Neural-network predictions for known or invented materials (not first-principles results)

Calculations on the Mg$_{Li}$ defect in Li$_{7}$SbO$_{6}$ (space group R3) with ML-r2SCAN with HSE06 band edges (remark: further charges may be stable) yield a (+1/0) level relative to the valence band maximum of 4.69 eV.

With ML-r2SCAN with HSE06 band edges, we obtain for the Mo$_{Nb}$ defect in Ba$_{2}$LuNbO$_{6}$ (space group Fm$\bar{3}$m) (remark: further charges may be stable) a (+1/0) level relative to the valence band maximum of 3.35 eV.

Calculations on the Br$_{Se}$ defect in RhPSe (space group P2$_{1}$3) with ML-DD-RSH-CAM (remark: further charges may be stable) yield a (+1/0) level relative to the valence band maximum of 1.71 eV.

Calculations on the Ni$_{Sn}$ defect in AgCuCdSnTe$_{4}$ (space group I$\bar{4}$) with ML-r2SCAN+rVV10 with HSE06 band edges (remark: further charges may be stable) yield a (+1/0) level relative to the valence band maximum of 0.05 eV.

With ML-r2SCAN+rVV10 with HSE06 band edges, we obtain for the Te$_{i}$ defect in ZrTeSe$_{2}$ (space group Pmn2$_{1}$) (remark: further charges may be stable) a (+1/0) level relative to the valence band maximum of 0.29 eV.

Calculations on the Si$_{Ga}$ defect in Ag$_{2}$GaAlO$_{4}$ (space group P$\bar{3}$m1) with ML-DD-RSH-CAM (remark: further charges may be stable) yield a (+1/0) level relative to the valence band maximum of 3.04 eV.

Calculations on the Si$_{O}$ defect in In$_{2}$MoO$_{4}$(TeO$_{3}$)$_{2}$ (space group P2$_{1}$/c) with ML-r2SCAN+rVV10 with HSE06 band edges (remark: further charges may be stable) yield a (+1/0) level relative to the valence band maximum of 2.78 eV.

With ML-DFT-HSE06, we obtain for the Al$_{Ge}$ defect in Cd$_{2}$GeSiAs$_{4}$ (space group I$\bar{4}$) (remark: further charges may be stable) a (+1/0) level relative to the valence band maximum of 0.01 eV.

With ML-DFT-HSE06, we obtain for the V$_{As}$ defect in Ca$_{3}$B$_{2}$As$_{4}$ (space group C2/c) (remark: further charges may be stable) a (+1/0) level relative to the valence band maximum of 1.04 eV.

Calculations on the Cl$_{O}$ defect in Ba$_{2}$Zr$_{7}$O$_{16}$ (space group R$\bar{3}$) with ML-r2SCAN with HSE06 band edges (remark: further charges may be stable) yield a (+1/0) level relative to the valence band maximum of 4.72 eV.

With ML-r2SCAN+rVV10 with HSE06 band edges, we obtain for O on As's site in BaY2As3S3 (space group C2/m) (remark: further charges may be stable) a (+1/0) level relative to the valence band maximum of 0.21 eV.

Calculations on the Mg$_{Sr}$ defect in SrAlSbO$_{5}$ (space group C2/c) with ML-r2SCAN with HSE06 band edges (remark: further charges may be stable) yield a (+1/0) level relative to the valence band maximum of 0.91 eV.